Zr₇S₁₂ [P1̄, no. 2] | ML-DFT (r2SCAN) | electronic density of states at the Fermi level N(EF): 0.368 per eV per atom
La₅NiAu₂N [Cmc2₁, no. 36] | ML-DFT (r2SCAN) | electronic density of states at the Fermi level N(EF): 0.707 per eV per atom
Hf₃Y₂In [Cmmm, no. 65] | ML-DFT (r2SCAN) | electronic density of states at the Fermi level N(EF): 0.94 per eV per atom
Ca2Pd5P2 [P4/mmm] | ML-DFT (r2SCAN) | electronic density of states at the Fermi level N(EF): 0.266 per eV per atom
La₃Mg₇Ag₂Ge₄Rh₂ [F4̄3m, no. 216] | ML-DFT (r2SCAN) | electronic density of states at the Fermi level N(EF): 0.350 per eV per atom
CaNi₄Co₂ [P4₂/mnm, no. 136] | ML-DFT (r2SCAN) | electronic density of states at the Fermi level N(EF): 0.79 per eV per atom
BTa2ZrO [P4/mmm] | ML-DFT (r2SCAN) | electronic density of states at the Fermi level N(EF): 0.407 per eV per atom
La₅Y [P4/mmm, no. 123] | ML-DFT (r2SCAN) | electronic density of states at the Fermi level N(EF): 1.15 per eV per atom